Neither calculated nor measured, every value below is a machine-learned model's estimate of what the named method would find. Some random noise has been added.

The ML-predicted r2SCAN separation energy per unit area (after relaxation, impurity kept on the side that minimizes the energy) for Sn(100) deposited over 6.7 atoms/nm² of H on Mo5Si3(101) (W5Si3 structure) (remark: not checked against measurements) is 1.1 J/m2.
The table lists the ML-predicted HSE06 binding energy (drop in energy from two distant neutral defects to one neutral pair) for a complex of the Au-on-Mo substitution and a single Al adatom at nearest-neighbour separation in monolayer MoSe2 as 3.2 eV.
Result for the TiSi2/Ge(001) heterointerface hosting the Ag interstitial (remark: an idealized interface), ML-predicted r2SCAN level, segregation energy (dopant energy at the best interface site minus that inside the semiconductor): -2.03 eV.
Estimated interstitial binding energy (relative to the existing neutral cluster and a distant neutral interstitial, positive if bound) for one Cu atom in an interstitial position added to a single Ge3V defect in silicon (ML-predicted HSE06): 3.77 eV.
Modelling the P2Sn2V complex in Ge with ML-predicted HSE06, one finds that the total complex binding energy (summed formation energies of the neutral constituents minus that of the neutral cluster) is 3.8 eV.
Based on ML-predicted HSE06, the trapping energy (energy released when the neutral cluster binds one more neutral interstitial) for silicon containing the S_i defect attached to a dopant-vacancy complex of composition Sn3V is estimated at 3.5 eV.
Based on ML-predicted HSE06, the binding energy (cost of moving the two defects far apart, all species neutral) for the first-neighbour pair formed by an extra Sc atom between lattice sites and F substituting for C in SiC (F-43m) is estimated at 3.03 eV.
If ML-predicted r2SCAN is used for Al-ended Ti2AlC(0001) (211 MAX structure) covered first with Si at a dose of 1.4e15 cm^-2 and then with Co(0001) (remark: not checked against measurements), the resulting work of separation (relaxed separated slabs minus the joined interface, per unit area, with the impurity on its preferred side) is 2.3 J/m2.
For one P atom in place of a host Si atom adjacent to C substituting for Ge in SiGe, ordered as zinc blende (the real alloy is random) (remark: all defects neutral), the pair binding energy at the ML-predicted HSE06 level of theory is about -0.1 eV.
Our ML-predicted r2SCAN estimate of the interface segregation energy (referenced to the dopant inside the semiconductor, negative if the best interface site attracts it) for substitutional Sn on the Si site at the Si(111) face beneath a layer of Er5Si3 (Mn5Si3 type) (remark: an idealized interface) is -1.00 eV.
Modelling a complex of one vacancy and one S and three Bi on adjoining lattice sites in silicon with ML-predicted HSE06, one finds that the total neutral-cluster binding energy is 8.1 eV.
ML-predicted r2SCAN puts the dopant segregation energy (positive if the dopant prefers the semiconductor interior to every interface site) for substitutional Se at the interface that Si(110) forms with V3Si (remark: an idealized interface) at -1.8 eV.
The binding energy of the added interstitial that ML-predicted HSE06 assigns to the dopant-decorated vacancy In4V in Ge (Fd-3m) with the N interstitial attached (remark: all defects neutral) is 3.6 eV.
